Estimates from a network trained on simulations (not first-principles results):

[ML-r2SCAN+rVV10] 1L MoSSe (S side down) in contact with IrTe2: unrelaxed work of separation = 0.32 J/m²
[ML-r2SCAN+rVV10] 1L ZrNCl in contact with IrO2 (110): unrelaxed work of separation = 0.33 J/m²
[ML-r2SCAN+rVV10] 1L ZrNCl in contact with AuAl2 (111): unrelaxed work of separation = 0.36 J/m²
[ML-r2SCAN+rVV10] monolayer PdSe2 on RhTe2: unrelaxed work of separation = 0.33 J/m²
[ML-r2SCAN+rVV10] monolayer MoSe2 on NbC(100): unrelaxed work of separation = 0.67 J/m²
[ML-r2SCAN+rVV10] monolayer GeS on AuIn2(111): unrelaxed work of separation = 0.59 J/m²
[ML-r2SCAN+rVV10] 1L Bi2Se3 in contact with NiSi2 (110): unrelaxed work of separation = 0.42 J/m²
[ML-r2SCAN+rVV10] 1L WSSe (S side down) in contact with Ti2CCl2: unrelaxed work of separation = 0.29 J/m²
[ML-r2SCAN+rVV10] 1L GaTe in contact with ZrSiSe: unrelaxed work of separation = 0.28 J/m²
[ML-r2SCAN+rVV10] monolayer MoTe2 on ZrSiTe: unrelaxed work of separation = 0.29 J/m²
[ML-r2SCAN+rVV10] monolayer PdS2 on TiN(100): unrelaxed work of separation = 1.14 J/m²
[ML-r2SCAN+rVV10] monolayer SnO on CoSi2(111): unrelaxed work of separation = 1.21 J/m²
[ML-r2SCAN+rVV10] 1L BiOCl in contact with AuAl2 (111): unrelaxed work of separation = 0.35 J/m²
[ML-r2SCAN+rVV10] 1L phosphorene in contact with Zn (10-10): unrelaxed work of separation = 0.51 J/m²
[ML-r2SCAN+rVV10] 1L WSSe (Se side down) in contact with Rh (111): unrelaxed work of separation = 1.23 J/m²
[ML-r2SCAN+rVV10] 1L BiOBr in contact with IrO2 (110): unrelaxed work of separation = 0.74 J/m²
[ML-r2SCAN+rVV10] 1L PtTe2 in contact with AuIn2 (111): unrelaxed work of separation = 0.62 J/m²
[ML-r2SCAN+rVV10] monolayer GaTe on graphite: unrelaxed work of separation = 0.26 J/m²
[ML-r2SCAN+rVV10] monolayer InSe on NbN(100): unrelaxed work of separation = 1.52 J/m²
[ML-r2SCAN+rVV10] monolayer HfS2 on VN(100): unrelaxed work of separation = 0.75 J/m²
[ML-r2SCAN+rVV10] 1L WSi2N4 in contact with Au (111): unrelaxed work of separation = 0.49 J/m²
[ML-r2SCAN+rVV10] 1L PtS2 in contact with Mg (0001): unrelaxed work of separation = 2.00 J/m²
[ML-r2SCAN+rVV10] 1L h-BN in contact with VS2: unrelaxed work of separation = 0.29 J/m²
[ML-r2SCAN+rVV10] monolayer Bi2Se3 on Rh(100): unrelaxed work of separation = 3.67 J/m²